Formula, Symmetry, System, Functional, Remark, Result
Fm-3m PbTe(100)/Pnma Zr3N4(100), -, -, ML-r²SCAN+rVV10 with HSE06 band edges, -, valence band discontinuity ΔEv (positive if higher in PbTe) 1.00 eV
KMnVO4, #198, 300 K, ML-r²SCAN+U, -, lattice thermal conductivity κl in the absence of isotopic disorder 1.15 W/(m K)
CoCd7O8, #156, interstitial Co (Co_{i}), ML-HSE06, further charges may be stable, (0/+1) donor level above the valence band 1.10 eV
Sc2Si4O11, #20, -, "ML-HSE06, on the structure from r²SCAN+U", -, clamped-ion dielectric permittivity ε(∞) 2.89
"Fm-3m Au(111) on Fm-3m NaBr(100), fit 2", -, -, ML-r²SCAN+rVV10 with HSE06 band edges, this method failed a lab check, n-type SBH 2.89 eV
CsLaRu4P4, #123, -, ML-r2SCAN, -, bulk modulus 79 GPa
ScInRh2As2, #71, -, ML-r2SCAN, -, estimated energy band gap 0.00 eV
(0001)-oriented Mn2GaC surface, #194, -, ML-r2SCAN, -, r2SCAN-calculated fluorine adsorption energy ΔE_F -1.56 eV
Fd-3m ZrMo2(100) on Pmn21 Cu2MgSiSe4(110), -, -, ML-r²SCAN+rVV10 with HSE06 band edges, this method failed a lab check, n-type SBH 0.99 eV
O in Cu at 750 K, -, -, ML-r2SCAN, -, Gibbs free energy of grain boundary segregation -0.81 eV
R3m Sb2TeSe2(0001)/I-42d CuInTe2(110) interface, -, -, ML-r²SCAN+rVV10, this method failed a lab check, separation work 0.25 J m-2
BiGaO3, #14, "Ti-for-Ga substitution (Ti_{Ga}), Δμ at the growth limit of lowest defect ΔHf", ML-r²SCAN with HSE06 band edges, further charges may be stable, midgap formation energy 0.20 eV
SiBAsO6, #19, -, ML-r2SCAN, -, ion-clamped dielectric constant (r²SCAN) 2.64
Fr2HgPo2, #12, -, ML-r2SCAN, -, ion-clamped dielectric constant (r²SCAN) 4.98
lead dioxide, #164, C-for-O substitution (C_{O}), ML-HSE06, further charges may be stable, (-1/0) acceptor level above the valence band 1.89 eV
Zr2Rh/CdZnTe2(110), -, -, ML-r²SCAN with HSE06 band edges, this method failed a lab check, n-type SBH 0.32 eV
BaGeN2, P21/c, "(010) surface, from the bulk band edges", ML-r²SCAN+rVV10, -, IP 3.29 eV
C38H38O4, #229, -, ML-r²SCAN+rVV10, -, hole effective mass 7.2 m0
I4/mmm Sr4P2O(001) contacted by P2_13 CoSi(110), -, -, ML-r²SCAN+rVV10 with HSE06 band edges, this method failed a lab check, n-type SBH 0.61 eV
Zr2TlN, #194, "Tl and Zr on each other's sites, charge: 0", ML-r2SCAN, -, energy cost of swapping two nearby atoms 4.10 eV
"amorphous LaNbSiOxNy (La:Nb:Si = 40:33:27, O:N = 91:9)", -, -, ML-r2SCAN, a learned potential made the glass, total dielectric constant (electronic + ionic) 18.4
(201)-oriented Ca3TiO5 surface, #127, -, ML-r2SCAN, -, IP 4.81 eV
Ba24Sr11VO36, #1, -, ML-r2SCAN, without LO-TO splitting, maximum zone-center phonon frequency (no LO-TO splitting) 458 1/cm
AgMn on an a-ZrO2 substrate, -, -, ML-r2SCAN, a learned potential made the glass; this method failed a lab check, "Φm,eff 3.99 eV"